# Predictions of a model fitted to DFT (not first-principles results)

Q: What does ML-DFT-r2SCAN give for Cr2ZnSe4 in No. 8 (remark: without LO-TO splitting)?
A: The top optical phonon is 294 cm-1.

Task: estimate the ML-PBEsol+U result for CaTh4As6O24 in No. 5 (remark: without LO-TO splitting).
Answer: top optical phonon 899 cm-1

Task: estimate the ML-r2SCAN+rVV10 result for Cs2NaBiBr6 in Fm-3m (remark: without LO-TO splitting).
Answer: top optical phonon 197 cm-1

Q: What does ML-r2SCAN+rVV10 give for Rb2SHI in No. 11 (remark: without LO-TO splitting)?
A: The top optical phonon is 2297 cm-1.

Q: What does ML-r2SCAN+U give for Fr2MnF6 in Fm-3m (remark: without LO-TO splitting)?
A: The top optical phonon is 617 cm-1.

Task: estimate the ML-DFT-HSE06 result for RbHoGe2W3O13 in No. 4 (remark: without LO-TO splitting).
Answer: top optical phonon 992 cm-1

Q: What does ML-DFT-r2SCAN give for NiIr in P4/mmm (remark: without LO-TO splitting)?
A: The top optical phonon is 231 cm-1.

Q: What does ML-DFT-r2SCAN give for CsYC2O6 in No. 15 (remark: without LO-TO splitting)?
A: The top optical phonon is 1545 cm-1.